Pm-3m YPd3(100) on F-43m GaAs(100) was studied in ML-r²SCAN+rVV10 with HSE06 band edges (remark: this method failed a lab check), where its Schottky barrier height for electrons equals 0.98 eV.
La2Al2GeS8 (Cmc21) was studied in ML-r2SCAN, where its estimated band gap equals 2.25 eV.
Europium at the barium position in Zn₂BaO₃ (Immm, #71) (at the chemical potential limit most favorable to the defect) was studied in ML-r²SCAN with HSE06 band edges (remark: further charges may be stable), where its energy of defect formation with the Fermi level at the gap centre equals 0.12 eV.
Within ML-r2SCAN, Ti₄Sr₃BaO₁₂ (Pm, #6) is found to have an effective mass of electrons of 0.86 mₑ.
a Fm3̄m Au(100)/Pnma GeS(100) stack was studied in ML-r²SCAN+rVV10 (remark: this method failed a lab check), where its work of separation per unit area equals 0.92 J m-2.
Within ML-r2SCAN, MgBaCsH₃S (P4/nmm, #129) is found to have a shear modulus of elasticity of 17.2 GPa.
Within ML-r2SCAN, amorphous Ir56Si24Hf20 oxynitride with 50% N (remark: a learned potential made the glass) is found to have a dielectric constant κ (static) of 17.9.
Within ML-HSE06, BeNiHfS4 (Pnma) is found to have an estimated band gap of 1.65 eV.